Machine-learning estimates for materials that may not exist:

According to ML-r2SCAN meta-GGA, a neutral Zn monovacancy in ZnRu2O5 (space group P6_3/mmc) (Zn-rich) has a formation energy of 3.09 eV.
According to ML-r2SCAN meta-GGA, a neutral Pt monovacancy in SrPt3 (space group P6_3/mmc) (Pt-rich) has a formation energy of 0.69 eV.
At the ML-r2SCAN+rVV10 level, a neutral Ag vacancy in TlCuAgBSe3 (space group Pnma) (Ag-rich) shows a formation energy of 0.32 eV.
At the ML-r2SCAN meta-GGA level, a neutral As monovacancy in AlAs (space group P6_3mc) (As-rich) shows a formation energy of 4.70 eV.
At the ML-r2SCAN meta-GGA level, a neutral O monovacancy in BaCoHfTiO6 (space group F-43m) (O-rich) shows a formation energy of 5.88 eV.
According to ML-r2SCAN+U, a neutral Ni monovacancy in YVNi5P2O15 (space group C2) (Ni-rich) has a formation energy of 3.54 eV.
According to ML-r2SCAN meta-GGA, a neutral Si monovacancy in NiPd2Si3 (space group P2_1/c) (Si-rich) has a formation energy of 0.83 eV.
At the ML-r2SCAN meta-GGA level, a neutral Be monovacancy in BeCdCs2P4 (space group I-4) (Be-rich) shows a formation energy of 2.27 eV.